Properties predicted by machine learning for real and hypothetical materials (not simulated directly)

Compound & Symmetry & Functional & Remark & Result \\
\hline
SrAg2Zn3 & P6/mmm, #191 & ML-r2SCAN meta-GGA & - & resistivity at 300 K 16.2 μΩ cm \\
ordered K3Ba1.5Ca2.5Sb3As4 & P-1, #2 & ML-r2SCAN+rVV10 & - & shear modulus 14.7 GPa \\
Ce2Hf2Pt2C2Br2Cl & Fmmm & ML-HSE06 hybrid DFT & - & estimated band gap 0.00 eV \\
EuNi2P2 & I4/mmm & ML-r2SCAN meta-GGA & without LO-TO splitting & highest zone-center phonon frequency 355 cm⁻¹ \\
a-HfO2–BaZr interface & - & ML-r2SCAN meta-GGA & a learned potential made the glass & unrelaxed work of separation 2.48 J/m² \\
BaMn4As2Te2 & P-1, #2 & ML-r2SCAN and r2SCAN+rVV10 & - & static dielectric constant 14.6 \\
La3Co16Si3BiP6 & P1, #1 & ML-r2SCAN+rVV10 & - & estimated band gap 0.00 eV \\
orthorhombic CaZrO3(010) with a fcc Rh(110) overlayer & - & ML-r2SCAN+rVV10 with HSE06 band edges & this method failed a lab check & electron barrier 2.58 eV \\
Ba3La2Sb4 & C2221, #20 & ML-HSE06 hybrid DFT & - & estimated band gap 0.71 eV \\
amorphous W46B27Ni27 & - & ML-r2SCAN meta-GGA & a learned potential made the glass & formation energy 0.06 eV/atom \\
Sn(100) on Si-ended W5Si3(110) (W5Si3 structure) & - & ML-r2SCAN+rVV10 & this method failed a lab check & work of separation 1.44 J/m² \\
BCN:H glass (28 at.% B, 17 at.% C, 12 at.% N and 43 at.% H, density 1.783 g/cm³) & - & ML-r2SCAN meta-GGA & a learned potential made the glass & static dielectric constant 5.34 \\